1. tetragonal scandium orthoarsenate (ScAsO4) (space group I41/a), As-on-Sc antisite defect, in the growth that favours it most: ML-r²SCAN with HSE06 band edges (remark: further charges may be stable) formation energy with Fermi level at valence band top (charge +1) -0.1 eV
2. monoclinic In2O5Sr2 (space group C2/m), F replacing O, in the growth that favours it most: ML-r²SCAN with HSE06 band edges (remark: further charges may be stable) formation energy with Fermi level at valence band top (charge +1) -2.0 eV
3. monoclinic Ag2BaS4Sn (space group Pc), Sr replacing Ag, in the growth that favours it most: ML-r²SCAN+rVV10 with HSE06 band edges (remark: further charges may be stable) formation energy with Fermi level at valence band top (charge +1) 0.1 eV
4. rhombohedral ordered Cd0.8Zn0.2Te (space group R3m), Pt replacing Cd, in the growth that favours it most: ML-r²SCAN+rVV10 with HSE06 band edges (remark: further charges may be stable) formation energy with Fermi level at valence band top (charge +1) 1.5 eV
5. hexagonal AlCoGd3S7 (space group P63), Gd interstitial, in the growth that favours it most: ML-r²SCAN with HSE06 band edges (remark: further charges may be stable) formation energy with Fermi level at valence band top (charge +1) 2.5 eV
6. rhombohedral OPYZn (space group R-3m), H interstitial, in the growth that favours it most: ML-r²SCAN with HSE06 band edges (remark: further charges may be stable) formation energy with Fermi level at valence band top (charge +1) 1.3 eV
7. triclinic La4O12Zr3 (space group P1), vacant Zr site, in the growth that favours it most: ML-r²SCAN with HSE06 band edges (remark: further charges may be stable) formation energy with Fermi level at valence band top (charge +1) 3.5 eV
8. rhombohedral AlNb3O24P6 (space group R3), vacant P site, in the growth that favours it most: ML-r²SCAN with HSE06 band edges (remark: further charges may be stable) formation energy with Fermi level at valence band top (charge +1) 4.0 eV
9. monoclinic Al3LaO6 (space group C2/c), Al interstitial, in the growth that favours it most: ML-r²SCAN with HSE06 band edges (remark: further charges may be stable) formation energy with Fermi level at valence band top (charge +1) -0.9 eV
10. antifluorite dipotassium telluride, H interstitial, in the growth that favours it most: ML-r²SCAN+rVV10 with HSE06 band edges (remark: further charges may be stable) formation energy with Fermi level at valence band top (charge +1) 0.5 eV
11. triclinic Mo3S20Se2 (space group P1), S interstitial, in the growth that favours it most: ML-r²SCAN+rVV10 with HSE06 band edges (remark: further charges may be stable) formation energy with Fermi level at valence band top (charge +1) 0.7 eV
12. tetragonal As4BeMgSn2 (space group I-4), Sm replacing Mg, in the growth that favours it most: ML-r²SCAN+rVV10 with HSE06 band edges (remark: further charges may be stable) formation energy with Fermi level at valence band top (charge +1) 1.6 eV